Properties predicted by machine learning for materials that may not exist.

crystal, space group, functional, result
PtGeTe4(001) slab, #12, an ML model of the study of adsorption in HSE06 (starting from r²SCAN's structures), adsorption energy of OH by HSE06 0.94 eV
ZnAlON, #156, ML-r²SCAN+rVV10, predicted band gap 2.60 eV